# Approximate values from a learned model for materials that may not exist (not simulated directly)

melt-quenched amorphous Sc₀.₅₇Si₀.₄₃O₁.₇₁₅ by ML-r2SCAN+rVV10 (remark: a learned potential made the glass) -> tensile modulus 100 GPa
calcium orthogermanate (Ca₂GeO₄) (Pnma, no. 62), Sb at the Ge position by ML-HSE06 (remark: further charges may be stable) -> (+/0) thermodynamic transition level above the valence band edge 3.60 eV
rhodium (001) bonded to nickel disilicide (110) by ML-r2SCAN+rVV10 (remark: this method failed a lab check) -> work of separation 4.95 J/m2
V₆InSe₈ (P-1, no. 2) by ML-r2SCAN -> ΔEf -0.95 eV atom⁻¹
amorphous As38Ge12Se50 by an ML model of a learned potential -> specific mass 4.21 g/cm^3
WLiFrO₄ (Cmc2₁, no. 36), Fr self-interstitial by ML-r2SCAN with HSE06 band edges (remark: further charges may be stable) -> (0/−) thermodynamic transition level above the valence band edge 5.65 eV
gallium antimonide/In₀.₅Al₀.₅As₀.₆₈₇₅Sb₀.₃₁₂₅, pseudomorphic on InAs(001) by ML-HSE06+SOC (remark: this method failed a lab check) -> valence band offset Ev(GaSb) − Ev(In₀.₅Al₀.₅As₀.₆₈₇₅Sb₀.₃₁₂₅) 0.56 eV
Ca₄SnSi₄O₁₄·5H₂O (P1, no. 1) by ML-r2SCAN+rVV10 -> incompressibility 77 GPa
Nb2SeS2 (C2221) by ML-HSE06 -> estimated band gap 0.04 eV
melt-quenched amorphous SiTaAlOxNy (Si:Ta:Al = 73:20:7, O:N = 81:19) by an ML model of a learned potential -> specific mass 3.50 g/cm^3
zirconium trisulfide (001) [P2₁/m] on an indium sulfide (001) [I4₁/amd] substrate by ML-r2SCAN+rVV10 (remark: this method failed a lab check) -> work of separation 0.32 J/m2
VInSr₂O₆ (P2₁/c, no. 14) by ML-r2SCAN+U -> modulus of rigidity (G) 74 GPa
ZrNb2W (P4/mmm) by ML-r2SCAN -> plasma energy 6.31 eV
zinc oxide (0001)A [P6₃mc] on a bismuth oxyselenide (101) [I4/mmm] substrate by ML-r2SCAN+rVV10 (remark: this method failed a lab check) -> work of separation 1.39 J/m2
AcAs (20-21) surface (P6₃/mmc, no. 194) by ML-r2SCAN -> E_surf 0.81 J/m2
PbZr₀.₇₅Sn₀.₂₅O₃/barium titanate, pseudomorphic on PbSnO₃(001) by an ML model of a dielectric-dependent hybrid+SOC (remark: this method failed a lab check) -> valence band offset Ev(PbZr₀.₇₅Sn₀.₂₅O₃) − Ev(BaTiO₃) 0.44 eV
Al₇MnBe₈Si₈O₂₄ (P1, no. 1) by ML-r2SCAN -> incompressibility 148 GPa
amorphous Zr62Ge38 oxide by ML-r2SCAN+rVV10 (remark: a learned potential made the glass) -> tensile modulus 109 GPa
CuYSrSe₃ (Pnma, no. 62), at T = 300 K by ML-r2SCAN -> kL (no isotope scattering) 1.69 W/(m K)
Al (Fm-3m), dilute Ru solute by ML-r2SCAN -> dissolution energy from the elemental solute -1.84 eV
amorphous SiO₂/HfO₂ with a mixed-oxide dipole layer (75% P, 25% Tc) by ML-r2SCAN (remark: a learned potential made the glass; this method failed a lab check; the HfO2 is largely crystalline) -> shift in threshold voltage -0.459 V
largely disordered FeTi electrode on alumina, with 7 interfacial O atoms per nm² by ML-r2SCAN (remark: a learned potential made the glass) -> work of separation with slabs frozen at the interface geometry 2.87 J/m2
Fd-3m Ge(110) on Immm Sr2PdO3(001) by ML-r2SCAN+rVV10 with HSE06 band edges -> valence band offset Ev(Ge) − Ev(Sr₂PdO₃) 1.24 eV
palladium/AlGaN₂ (000-1) metal-semiconductor junction by ML-r2SCAN -> interfacial energy σ 0.59 J/m2